Neural-network predictions for materials that may not exist (not first-principles results)

Compound; Symmetry; Theory; Formation energy from the elements [eV per atom]
Nb3SbS6; P-1; ML-r²SCAN+rVV10; -1.1
Y₄RuAu₃; P4/mmm, #123; ML-r2SCAN meta-GGA; -0.8
Mn₁₀Si₃Ge₃O₂₄; I4₁/acd, #142; ML-r²SCAN+U+rVV10; -2.3
Ba₂BeCrN₄; I-42m, #121; ML-r2SCAN meta-GGA; -0.9
MgIn2Cl8; C2/c; ML-r²SCAN+rVV10; -1.6
W₂Mo₅Tc₄RuGe₂; P4/mmm, #123; ML-DFT (PBEsol); -0.1
CsNa₂BS₃; Pmmn, #59; ML-r²SCAN+rVV10; -1.2
La₈In₃Ni₂Au₂; P3m1, #156; ML-r2SCAN meta-GGA; -0.5
Y₂ZrPt₂In₃; Amm2, #38; ML-r2SCAN meta-GGA; -0.9
Sr3LaFeO6; P2; ML-r2SCAN meta-GGA; -2.9
Mg₄Pa₂Mn₃O₁₄; Cmc2₁, #36; ML-r2SCAN meta-GGA; -2.9
ZnZrTe; P4/nmm, #129; ML-HSE06 hybrid DFT; -0.6
Hf₂Zn₃In₃; Pmmm, #47; ML-r2SCAN meta-GGA; -0.2
V₇Ni₅Se₁₀S₉; P2/m, #10; ML-r²SCAN+rVV10; -0.8
ScCaRuPd; F-43m, #216; ML-r2SCAN meta-GGA; -0.4
Na6SeS5; P-62m; ML-r²SCAN+rVV10; -1.0
NiRh₆Ti; P4/mmm, #123; ML-r2SCAN meta-GGA; -0.3
Ca₄La₃Zn₂; C2/m, #12; ML-r2SCAN meta-GGA; -0.1
ScTi₂W; I-42m, #121; ML-r2SCAN meta-GGA; 0.1
La₂InGa₄Cu₄Sn₂; Cm, #8; ML-r2SCAN meta-GGA; -0.4
C14H14N2O5; P-1; ML-r²SCAN+rVV10; -0.3
V₂ZnGa₂; P4/mmm, #123; ML-r2SCAN meta-GGA; -0.2
Sc₆RhSn₂; P-62m, #189; ML-r2SCAN meta-GGA; -0.7
CsTlB₄Sb₂O₁₂; P2₁/m, #11; ML-HSE06+D3; -2.0